Machine-learning estimates (not simulated directly).

Formula; Space group; Case; Functional; Remark; Result
Zn3Pt2(-121) surface; P-1; -; ML-DFT (r2SCAN); -; surface energy 1.2 J/m²
ordered MnSn0.5Si0.5; P6/mmm; -; ML-DFT (r2SCAN); -; formation energy -0.1 eV per atom
Zn3N2(01-15) surface; R-3m; -; ML-DFT (r2SCAN); -; surface energy 0.7 J/m²
TaCo2Ni6Ag2; Fmm2; -; ML-DFT (PBEsol); -; shear modulus 75 GPa
Ba3Y3Zn2Sn4Pt6(100) surface; P-4m2; -; ML-DFT (r2SCAN); -; work function 3.4 eV
Co(0001) bonded to WC-terminated ζ-Fe2N-type W2C(110); -; -; ML-r²SCAN+rVV10; this method failed a lab check; work of separation 4.3 J/m²
CsAlCu6Si3As3Se14; P-1; Va_Cu, defect formation energy minimized over growth conditions; ML-r²SCAN with HSE06 band edges; further charges may be stable; formation energy with Fermi level in mid gap 0.1 eV
I4/mmm Ba2ZrO4(001) on P4/nmm SrTiN2(001); -; -; ML-r²SCAN+rVV10 with HSE06 band edges; -; valence offset (film less substrate) -2.1 eV
polar orthorhombic ZrO2; -; neutral Va_O, O-rich; ML-DFT (r2SCAN); -; formation energy 6.4 eV
CuAu(101) bonded to A-type sesquioxide-type La2O3(0001); -; -; ML-r²SCAN+rVV10 with HSE06 band edges; -; electron barrier 2.7 eV
a-Al2O3 covered by crystalline Ti3ZrN4; -; -; ML-DFT (r2SCAN); "a learned potential made the glass; this method failed a lab check"; effective work function 3.3 eV
Cs3InBi2; Cm; -; ML-r²SCAN+rVV10; -; hole mass 1.2 m_e